ML-r2SCAN with hybrid band edges gives a Zr0.6Ge0.4O2/4H-SiC gate stack (remark: a learned potential made the glass; this method failed a lab check) a ΔEc (Zr0.6Ge0.4O2 relative to 4H-SiC) of 0.62 eV.

ML-r2SCAN with hybrid band edges gives a Ca2La2O5/GaN gate stack (remark: a learned potential made the glass; this method failed a lab check) a ΔEc (Ca2La2O5 relative to GaN) of 1.42 eV.

ML-r2SCAN with hybrid band edges gives a Zr0.6Ti0.4O2/GaN gate stack (remark: a learned potential made the glass; this method failed a lab check) a ΔEc (Zr0.6Ti0.4O2 relative to GaN) of 0.91 eV.

ML-r2SCAN with hybrid band edges gives an Al0.6Si0.4O1.7/GaN gate stack (remark: a learned potential made the glass; this method failed a lab check) a ΔEc (Al0.6Si0.4O1.7 relative to GaN) of 3.47 eV.